Estimates for ideal, clean interfaces

ML-r²SCAN+rVV10 gives a La₂O₂Se (0001) (P3̄m1)/MgI₂ (0001) (P3̄m1) stack a work of separation of 0.33 J/m².

ML-r²SCAN+rVV10 predicts that a PaAs₂ (001) (P4/nmm)/HfB₂ (112̄0) (P6/mmm) stack has a work of separation of 2.15 J/m².

ML-r²SCAN+rVV10 predicts that Im-3m Nb(110) on P4/nmm LaOCl(001) (remark: this method failed a lab check: work of separation) has a work of separation of 0.73 J/m².

ML-r²SCAN+rVV10 predicts that a LiZn (100) (Fd3̄m)/BaAgP (101̄0) (P6₃/mmc) stack (remark: this method failed a lab check: work of separation) has a work of separation of 1.16 J/m².

ML-r²SCAN+rVV10 gives Pnma Ir2Si(001) on P4/nmm BiOCl(001) (remark: this method failed a lab check: work of separation) a work of separation of 0.52 J/m².

ML-r²SCAN+rVV10 gives a NbN (100) (Fm3̄m)/Ti₃SiC₂ (101̄2) (P6₃/mmc) stack a work of separation of 3.18 J/m².

ML-r²SCAN+rVV10 predicts that a Cs₂GeF₆ (111) (Fm3̄m)/AlN (0001)A (P6₃mc) stack has a work of separation of 1.07 J/m².

ML-r²SCAN+rVV10 gives a ZrSiSe (001) (P4/nmm)/AgGaTe₂ (110) (I4̄2d) stack (remark: this method failed a lab check: work of separation) a work of separation of 0.22 J/m².

ML-r²SCAN+rVV10 gives Fm-3m Co2FeAl(110) on Pm-3m LuPd(110) a work of separation of 3.17 J/m².

ML-r²SCAN+rVV10 gives a SrN₂O₆ (100) (Pa3̄)/HgF₂ (100) (Fm3̄m) stack a work of separation of 0.72 J/m².

ML-r²SCAN+rVV10 gives a Hf₅Ge₃ (101̄0) (P6₃/mcm)/Ta₂GaC (0001) (P6₃/mmc) stack a work of separation of 4.49 J/m².

ML-r²SCAN+rVV10 gives a WSi₂ (001) (I4/mmm)/TiSi₂ (010) (Cmcm) stack a work of separation of 3.54 J/m².

ML-r²SCAN+rVV10 gives a Nb₃B₄ (101) (Immm)/NbN (101̄0) (P6̄m2) stack a work of separation of 2.51 J/m².

ML-r²SCAN+rVV10 predicts that a TbHg (110) (Pm3̄m)/NiTe₂ (0001) (P3̄m1) stack has a work of separation of 1.78 J/m².

ML-r²SCAN+rVV10 gives P-3m1 La2O2Se(01-11) on P-3m1 SrZn2As2(10-11) a work of separation of 1.13 J/m².

ML-r²SCAN+rVV10 gives a V₃Ge (100) (Pm3̄n)/BaSb₂O₆ (101̄2) (P3̄1m) stack (remark: this method failed a lab check: work of separation) a work of separation of 2.53 J/m².

ML-r²SCAN+rVV10 predicts that an AlGaN₂ (010) (Pmc2₁) [wurtzite (10-10)]/MgSiAs₂ (100) (I4̄2d) stack has a work of separation of 1.77 J/m².

ML-r²SCAN+rVV10 gives a SiSe₂ (110) (Ibam)/BaZnOS (010) (Cmcm) stack a work of separation of 0.23 J/m².

ML-r²SCAN+rVV10 gives a Ni₃P (100) (I4̄)/CaHCl (001) (P4/nmm) stack (remark: this method failed a lab check: work of separation) a work of separation of 0.49 J/m².

ML-r²SCAN+rVV10 predicts that a LaB₆ (111) (Pm3̄m)/ThSe (100) (Fm3̄m) stack has a work of separation of 1.45 J/m².

ML-r²SCAN+rVV10 predicts that a RuAs₂ (101) (Pnnm)/As₂O₅ (100) (P2₁2₁2₁) stack has a work of separation of 1.94 J/m².

ML-r²SCAN+rVV10 gives a HfSi (110) (Pnma)/YF₃ (111) (Pnma) stack (remark: this method failed a lab check: work of separation) a work of separation of 0.95 J/m².

ML-r²SCAN+rVV10 predicts that a HfH₂ (101) (I4/mmm)/K₂MgH₄ (001) (I4/mmm) stack (remark: this method failed a lab check: work of separation) has a work of separation of 0.58 J/m².

ML-r²SCAN+rVV10 gives Pm-3m ZrRh3(110) on P63/mmc La(0001) a work of separation of 4.33 J/m².

ML-r²SCAN+rVV10 predicts that Pna21 CdP2(010) on Pnma Cd2GeAs4(001) has a work of separation of 0.39 J/m².

ML-r²SCAN+rVV10 predicts that a SrNbO₃ (010) (Pnma)/SrN₂O₆ (100) (Pa3̄) stack (remark: this method failed a lab check: work of separation) has a work of separation of 2.55 J/m².

ML-r²SCAN+rVV10 gives a NdSe (100) (Fm3̄m)/BaZnO₂ (011̄2) (P3₁21) stack (remark: this method failed a lab check: work of separation) a work of separation of 1.46 J/m².

ML-r²SCAN+rVV10 gives a Fe (110) (Im3̄m)/PdCu₃ (110) (Pm3̄m) stack a work of separation of 3.4 J/m².

ML-r²SCAN+rVV10 predicts that a Ni (001) coating on Sn-terminated Zr₂SnC (0001) (remark: this method has passed no lab check, and failed one on pairs that react) has a work of separation of 3.73 J/m².

ML-r²SCAN+rVV10 predicts that Pm-3m Ba3SnO(100) on Fm-3m ScAs(100) has a work of separation of 1.21 J/m².

ML-r²SCAN+rVV10 predicts that a WN (0001) (P6̄m2)/Ta₅B₆ (010) (Cmmm) stack has a work of separation of 6.78 J/m².

ML-r²SCAN+rVV10 predicts that an InTe (100) (Fm3̄m)/InAs (100) (F4̄3m) stack (remark: this method failed a lab check: work of separation) has a work of separation of 0.77 J/m².